Task: estimate the ML-r2SCAN result for the amorphous SiO2/crystalline HfMoC2 interface (remark: a learned potential made the glass).
Answer: unrelaxed work of separation 1.0 J/m²

Q: What does ML-r2SCAN give for the amorphous HfSiO4/CaTi interface (remark: a learned potential made the glass)?
A: The unrelaxed work of separation is 2.8 J/m².

Task: estimate the ML-r2SCAN result for crystalline Mo3Zr on amorphous ZrO2 with 4.5 O/nm² between them (remark: a learned potential made the glass).
Answer: unrelaxed work of separation 3.5 J/m²

Task: estimate the ML-r2SCAN result for the amorphous Al2O3/crystalline TiZrMo2 interface (remark: a learned potential made the glass).
Answer: unrelaxed work of separation 3.5 J/m²

Q: What does ML-r2SCAN give for crystalline Pt3Ti on amorphous SiO2 (remark: a learned potential made the glass)?
A: The unrelaxed work of separation is 1.4 J/m².

Task: estimate the ML-r2SCAN result for crystalline Zr3W on amorphous ZrO2 with 2 O/nm² between them (remark: a learned potential made the glass).
Answer: unrelaxed work of separation 4.1 J/m²

Q: What does ML-r2SCAN give for the amorphous ZrO2/BaOs interface, with 7 O/nm² at the interface (remark: a learned potential made the glass)?
A: The unrelaxed work of separation is 2.6 J/m².

Q: What does ML-r2SCAN give for the amorphous ZrO2/AlRh interface (remark: a learned potential made the glass)?
A: The unrelaxed work of separation is 2.1 J/m².

Q: What does ML-r2SCAN give for the amorphous ZrO2/V3Cr interface (remark: a learned potential made the glass)?
A: The unrelaxed work of separation is 3.7 J/m².

Q: What does ML-r2SCAN give for the amorphous HfO2/Ba3Ag interface, with 2 O/nm² at the interface (remark: a learned potential made the glass)?
A: The unrelaxed work of separation is 2.5 J/m².

Task: estimate the ML-r2SCAN result for the amorphous HfSiO4/crystalline MoAg interface (remark: a learned potential made the glass).
Answer: unrelaxed work of separation 0.8 J/m²

Q: What does ML-r2SCAN give for the amorphous ZrO2/Ti3Lu interface (remark: a learned potential made the glass)?
A: The unrelaxed work of separation is 4.7 J/m².

Task: estimate the ML-r2SCAN result for the amorphous ZrO2/crystalline MoPb interface, with 2 O/nm² at the interface (remark: a learned potential made the glass).
Answer: unrelaxed work of separation 1.5 J/m²

Task: estimate the ML-r2SCAN result for the amorphous SiO2/Y3Au interface (remark: a learned potential made the glass).
Answer: unrelaxed work of separation 3.2 J/m²

Task: estimate the ML-r2SCAN result for the amorphous Al2O3/largely disordered OsPb interface, with 2 O/nm² at the interface (remark: a learned potential made the glass).
Answer: unrelaxed work of separation 1.0 J/m²

Task: estimate the ML-r2SCAN result for Mn3Lu on amorphous HfO2 (remark: a learned potential made the glass).
Answer: unrelaxed work of separation 3.5 J/m²